Surrogate-model predictions

According to ML-estimated r2SCAN, mobile interstitial Ta with charge +2 in GaAs (F-43m) (zinc-blende) has a migration barrier of 1.8 eV.

At the ML-r2SCAN level, the Ag interstitial with charge +2 in Ga2O3 (C2/m) (β-phase) shows an activation energy for migration of 0.45 eV.

According to ML-DFT (r2SCAN), interstitial vanadium diffusion in zinc blende CdTe (F-43m) (doubly positive) has a migration barrier of 1 eV.

According to surrogate r2SCAN, N hopping via vacancies in SiO2 (P3221) (α-quartz, on O's site, paired with a vacancy of O, charge +3) has a migration energy of 3.36 eV.

According to ML-predicted r2SCAN, Ag_Si + V_Si complex in charge state +1 in Si (diamond-cubic) has a rate-limiting migration barrier of 1.27 eV.

According to ML-estimated r2SCAN, mobile interstitial Cl, q = +3 in ZrSiO4 (I41/amd) (zircon-type) has a migration barrier of 1.13 eV.

At the surrogate r2SCAN level, the +3 state of W(i) in zinc-blende AlAs shows a kinetic barrier to long-range diffusion of 1.86 eV.

At the ML-r2SCAN level, Cr migration by the vacancy mechanism in CoSi2 (Fm-3m) (fluorite-type, on Si's site, paired with a vacancy of Si) shows a migration enthalpy of 1.84 eV.

At the surrogate r2SCAN level, I in interstitial configuration [-1] in ZrO2 (P42/nmc) (tetragonal) shows a migration barrier of 1.09 eV.

At the ML-estimated HSE06 level, Bi_Si with a neighbouring V_Si [+3] in SiC (P63mc) (4H) shows a migration barrier of 6.56 eV.

At the ML-r2SCAN level, Ag_Ni bound to a nearest-neighbour Ni vacancy in NiSi (orthorhombic) shows a hopping barrier for long-range diffusion of 2.44 eV.

According to surrogate r2SCAN, Sr in interstitial configuration [+2] in YF3 (Pnma) (orthorhombic) has a migration energy of 1.56 eV.

At the ML-r2SCAN level, the P interstitial with charge +1 in HfSiO4 (zircon-type) shows a migration enthalpy of 1.11 eV.

At the ML-predicted HSE06 level, Ba atom at an interstitial site carrying total charge +2 in LiTaO3 (rhombohedral) shows a migration barrier of 2.05 eV.

At the estimated r2SCAN level, diffusing Te interstitials in the +4 charge state in SnO (P4/nmm) (tetragonal) shows a hopping barrier for long-range diffusion of 1.33 eV.

According to estimated HSE06, substitutional Mn on the Al sublattice diffusing with a Al vacancy in charge state -2 in α-Al2O3 has a hopping barrier for long-range diffusion of 2.59 eV.

At the ML-predicted r2SCAN level, Pd on Si moving with a neighbouring V_Si in C54 TiSi2 shows an activation energy for migration of 1.22 eV.

At the ML-estimated HSE06 level, interstitial Ru diffusion in Y3Al5O12 (Ia-3d) (garnet, charge 0) shows a rate-limiting migration barrier of 1.01 eV.

At the ML-predicted HSE06 level, mobile interstitial Zr in the +1 charge state in zinc-blende InP shows a hopping barrier for long-range diffusion of 1.69 eV.

At the surrogate r2SCAN level, interstitial bromine diffusion in LaAlO3 (R-3c) (rhombohedral, charge +3) shows a migration barrier of 1.77 eV.

At the estimated r2SCAN level, mobile interstitial Pt [+2] in Si2N2O (Cmc21) (orthorhombic) shows a hopping barrier for long-range diffusion of 0.86 eV.

At the surrogate HSE06 level, Co migration by the interstitial mechanism in TiO2 (P42/mnm) (rutile, charge +1) shows a migration barrier of 0.82 eV.

At the estimated r2SCAN level, substitutional Ag on the B sublattice diffusing with a B vacancy [+1] in zinc-blende BAs shows a migration barrier of 3.39 eV.

According to estimated HSE06, Ni hopping via vacancies in HfO2 (Pca21) (polar orthorhombic, on Hf's site, paired with a vacancy of Hf, charge +2) has a migration energy of 3.19 eV.

At the ML-estimated r2SCAN level, Mg(Au) diffusing via V(Au) in Au (Fm-3m) (fcc) shows an energy barrier for diffusion (excluding formation) of 0.77 eV.

According to estimated r2SCAN, W_Zn with a neighbouring V_Zn, q = -3 in ZnSe (zinc-blende) has an energy barrier for diffusion (excluding formation) of 1.68 eV.

At the ML-predicted r2SCAN level, the Sc_Cu-V_Cu pair in fcc Cu shows a migration energy of 0.86 eV.

At the ML-r2SCAN level, Hf migration by the vacancy mechanism in GaSb (F-43m) (zinc-blende, on Ga's site, paired with a vacancy of Ga, charge -4) shows a rate-limiting migration barrier of 2.08 eV.

At the ML-r2SCAN level, migration of interstitial titanium in Si3N4 (P63/m) (β-phase, charge 0) shows a long-range migration barrier of 0.54 eV.

According to estimated r2SCAN, F interstitial [-1] in Sc2O3 (bixbyite) has a migration energy of 1.54 eV.

According to ML-predicted HSE06, O migration by the interstitial mechanism in MoS2 (P63/mmc) (bulk 2H, charge -2) has a rate-limiting migration barrier of 1.43 eV.

According to ML-estimated r2SCAN, Mg on the Ta site paired with a Ta vacancy in Ta (bcc) has a long-range migration barrier of 0.79 eV.